Rough figures, taken from calculations and perturbed at random.

With approximate HSE06, the complex binding energy (positive = bound) for Fermi energy at mid-gap for V_O-H_i in sapphire (alumina) (remark: the atom fills the vacancy) is 3.33 eV.
Turning to Au migration by the vacancy mechanism in Ag (Fm-3m, fcc, on Ag's site, paired with a vacancy of Ag), the approximate r2SCAN diffusivity activation energy E_A amounts to 0.96 eV.
For the interface of In0.1875Ga0.8125As0.75P0.25 with AlAs grown on In0.5Al0.5P(001), the conduction band discontinuity ΔE_c (positive if higher in AlAs) expected from approximate HSE06 + spin-orbit coupling is about 0.10 eV.
Turning to a film of YRh5 on Si(110) (remark: this method failed its lab check), the approximate r²SCAN with HSE06 band edges electron Schottky barrier amounts to about 0.44 eV.
Going by approximate HSE06, the (+2/+1) CTL below the CBM for Si_Hf-Ta_Hf in ferroelectric orthorhombic hafnium oxide should be 5.38 eV.
Estimated highest solute-jump saddle-point energy E_sp for vacancy-mediated Ga diffusion on the In sublattice in indium oxide (Ia-3, No. 206, bixbyite, q=-3) (approximate r2SCAN): 0.92 eV.
In this work, the (0/−2) CTL above the VBM for Ba_Hf-Ti_Hf in monoclinic hafnium oxide (P21/c, No. 14) (remark: the host may rearrange around Ba_Hf–Ti_Hf(0)) at the approximate PBE0 level is 1.84 eV.
Checked the approximate r2SCAN highest solute-jump saddle-point energy E_sp for vacancy-mediated W diffusion on the Mo sublattice in molybdenum (Im-3m, No. 229, bcc) and got about 1.58 eV.
For C_Si-Zn_Si in diamond cubic silicon, we find the approximate HSE06 complex binding energy (positive = bound) for C_Si^0 + Zn_Si^-2 -> (C_Si–Zn_Si)^-2 to be 0.4 eV.
Here the shift in band alignment of In0.5Al0.5As with respect to InP for Ga in place of Al or In at the interface of In0.5Al0.5As on InP(001) (1.43×10¹⁴ per cm²) is given by approximate HSE06 as about 0.0 eV.
The predicted migration energy in the (0 0 1) plane for As migration by the interstitial mechanism in La2O3 (P-3m1, hexagonal, charge -1) (remark: The lowest form's or the saddle's largest moves, in the smaller cell and then in HSE06, add up to over 0.8 Å, so HSE06's value is less sure), using approximate HSE06, is 0.7 eV.
Next is the Pt(111)/1L-SnS junction (remark: the sheet didn't stay whole), where approximate r²SCAN+rVV10 puts the work per unit area to rigidly separate the interface at about 2.20 J/m².
Here the work per unit area to rigidly separate the interface for the Ti(10-11)/1L-SnSe junction (remark: the sheet didn't stay whole) is given by approximate r²SCAN+rVV10 as about 4.01 J/m².
As for interfacial Be occupying Ga or In lattice sites in the In0.25Ga0.75N/GaN(0001) heterostructure (2.85×10¹⁴ per cm²), the dopant energy in bulk In0.25Ga0.75N relative to bulk GaN with approximate HSE06 comes out at about -0.34 eV.
Going by approximate r²SCAN+rVV10 with HSE06 band edges, the conduction band discontinuity ΔE_c (positive if higher in Cu2ZnGeS4) for the Cu2ZnGeS4(001)/MoO3(100) heterojunction should be about 0.9 eV.
For the Mn impurity in Ni at T = 750 K, the free energy of grain boundary segregation expected from approximate r2SCAN is about -0.10 eV.
Property: complex binding energy (positive = bound) for N_B^+1 + N_B^+1 -> (N_B–N_B)^+2; system: N_B-N_B in h-boron nitride (P63/mmc, No. 194); approximate r2SCAN value: about -0.96 eV.
